Rough figures, taken from calculations and perturbed at random.

Property: segregation energy (from the interior of Si); system: Be substituting for Ge or Si at the Ge/Si(111) heterointerface (1.95×10¹⁴ per cm²); approximate DFT (r2SCAN) value: about -1.16 eV.
Going by approximate hybrid DFT (HSE06), the segregation energy (from the interior of Si) for substitutional Pb on the Si site at the GaP/Si(001) interface (1.69×10¹⁴ per cm²) should be -0.10 eV.
At the approximate DFT (r2SCAN) level, the segregation energy (from the interior of In0.5Al0.5As) for Cl as an interstitial at the interface of In0.5Al0.5As on In0.5Ga0.5As(001) (1.44×10¹⁴ per cm²) is about -0.05 eV.
The approximate DFT (r2SCAN) segregation energy (from the interior of Si) for Cu_i at the Si₀.₅Ge₀.₅/Si(111) heterointerface (0.65×10¹⁴ per cm²) (remark: another sort of site lies lower; the alloy is an ordered stand-in) is 0.01 eV.
The approximate DFT (r2SCAN) functional places the segregation energy (from the interior of GaN) for substitutional As on the N site at the In₀.₂₅Ga₀.₇₅N/GaN(0001) interface (2.85×10¹⁴ per cm²) at about -0.43 eV.
The approximate hybrid DFT (HSE06) value of the segregation energy (from the interior of Si) for H_i at the Si₀.₅Ge₀.₅/Si(110) heterointerface (1.19×10¹⁴ per cm²) (remark: the alloy is an ordered stand-in) is about 0.04 eV.
The value we adopt for the approximate DFT (r2SCAN) segregation energy (from the interior of GaSb) of Si in place of Ga at the interface of InAs on GaSb(001) (1.33×10¹⁴ per cm²) is -0.03 eV.
As for substitutional N on Ge or Si sites at the Si₀.₅Ge₀.₅/Si(111) interface (1.95×10¹⁴ per cm²) (remark: another sort of site lies lower; the alloy is an ordered stand-in), the segregation energy (from the interior of Si) with approximate DFT (r2SCAN) comes out at about -0.22 eV.
If you need the segregation energy (from the interior of In0.25Ga0.75N) for interstitial F at the In₀.₂₅Ga₀.₇₅N/GaN(0001) interface (2.85×10¹⁴ per cm²), approximate hybrid DFT (HSE06) gives 0.06 eV.
The segregation energy (from the interior of GaSb) for substitutional Be on the Ga site at the InAs/GaSb(001) interface (1.33×10¹⁴ per cm²), according to approximate DFT (r2SCAN), is 0.03 eV.
Our approximate hybrid DFT (HSE06) estimate of the segregation energy (from the interior of Si) for substitutional Se on the Si site at the GaP/Si(001) interface (1.69×10¹⁴ per cm²) is about -0.2 eV.
Density functional theory with approximate DFT (r2SCAN) puts the segregation energy (from the interior of Si) for substitutional Pb on Ge or Si sites at the Si₀.₅Ge₀.₅/Si(110) interface (0.6×10¹⁴ per cm²) (remark: the alloy is an ordered stand-in) at about -0.01 eV.
The approximate DFT (r2SCAN) prediction for the segregation energy (from the interior of Ge) of Tl in place of Ge or Si at the interface of Si0.5Ge0.5 on Ge(001) (1.55×10¹⁴ per cm²) (remark: the alloy is an ordered stand-in) is about 0.03 eV.
Using approximate hybrid DFT (HSE06), we find that the segregation energy (from the interior of Si0.75Ge0.25) for Be_Ge or Be_Si at the interface between Si and the Si₀.₇₅Ge₀.₂₅(001) substrate (1.66×10¹⁴ per cm²) (remark: the alloy is an ordered stand-in) is about 0.0 eV.
The segregation energy (from the interior of Ge) obtained with approximate DFT (r2SCAN) for Sn substituting for Ge or Si at the Ge/Si(001) heterointerface (0.84×10¹⁴ per cm²) is 0.0 eV.
If you need the segregation energy (from the interior of Al0.5Ga0.5As) for substitutional C on the As site at the Al₀.₅Ga₀.₅As/GaAs(001) interface (1.56×10¹⁴ per cm²), approximate DFT (r2SCAN) gives about -0.09 eV.
